| Compound | Space group | Functional | Largest longitudinal g [mV m/N] |
|---|---|---|---|
| rhombohedral GaMnSbTe | R3m | ML-r²SCAN+rVV10 and r²SCAN | 17 |